Estimated by a model fitted to DFT

estimated HSE06 gives substitutional Sc on the Hf site in the first coordination shell of the Re_Zr substitutional defect in HfZrO4 (space group Pc) (an ordered alloy) a binding energy evaluated at the host's own trapped hole's level of 0.06 eV.
ML-predicted HSE06 gives Ga on Ge's site next to Zn on Ge's site in diamond-cubic Ge (space group Fd-3m) (remark: shallow levels aren't counted) a ε(-2/-3) above the valence band maximum of 0.5 eV.
ML-predicted HSE06 gives a nearest-neighbor pair of Hf at a La site and a C_O substitution in hexagonal La2O3 (remark: shallow levels aren't counted) a transition level above valence band (0/-1) of 3.36 eV.
ML-predicted HSE06 gives F on the O sublattice and the P-on-O substitution side by side in C-type Sc2O3 a binding energy for all-neutral constituents of 3.23 eV.
surrogate HSE06 gives Fe on the Si site next to substitutional K on the Hf sublattice in hafnon, HfSiO4 a neutral binding energy of 1.45 eV.
ML-HSE predicts that Cl in an interstitial position complexed with vanadium in an interstitial position in diamond cubic Si has an E$_{bind}$ for Cl$_{i}^{•}$ + vanadium$_{i}^{•}$ ⇌ (Cl$_{i}$–vanadium$_{i}$)$^{••}$ (energy cost of separating the pair) of 0.53 eV.
ML-HSE06 gives a nearest-neighbor pair of Mg at a Si site and substitutional B on the Si sublattice in 4H-SiC (space group P63mc) (remark: shallow levels aren't counted) a 0/-1 level, VBM-referenced of 0.7 eV.
ML-estimated HSE06 gives C on N's site next to Fe on B's site in bulk hexagonal BN (remark: shallow levels aren't counted) a location of ε(-1/-2) above the valence band edge of 4.98 eV.
ML-predicted HSE06 gives interstitial Pd in charge state +1 in ZnSe (space group F-43m) (zinc-blende) a migration enthalpy of 0.27 eV.
ML-HSE06 predicts that the nearest-neighbour pair of an interstitial H atom and substitutional Zr on the Ga site in wurtzite GaN (space group P63mc) (remark: shallow levels aren't counted) has a ε(+2/0) above the valence band maximum of 2.1 eV.
ML-estimated HSE06 gives the Cl_S-Si_S complex in bulk 2H-WS2 (remark: shallow levels aren't counted) a ε(+1/0) above the valence band maximum of 0.22 eV.
ML-predicted HSE06 gives the nearest-neighbour pair of Ti occupying one Al site and the Ta_La substitutional defect in rhombohedral LaAlO3 (remark: shallow levels aren't counted) a location of ε(-1/-2) above the valence band edge of 5.17 eV.
estimated HSE06 gives substitutional Ga on the Al sublattice paired with an extra, interstitial H atom in wurtzite AlN a pair binding energy at total charge -1 of 0.06 eV.
ML-predicted HSE06 predicts that an extra, interstitial Li atom beside a Co interstitial in polar orthorhombic HfO2 has a complex binding energy with E_F at the host's own trapped hole's level of -0.28 eV.
estimated HSE06 gives the Al-on-Si substitution and Ag at a site normally held by Si side by side in α-quartz SiO2 (remark: shallow levels aren't counted) a -2/-3 level relative to the VBM of 4.31 eV.
ML-predicted HSE06 predicts that the C_i-H_i complex in rock-salt MgO has a binding energy (positive if they attract) (C_i(0) + H_i(+1) → C_i–H_i(+1)) of 1.37 eV.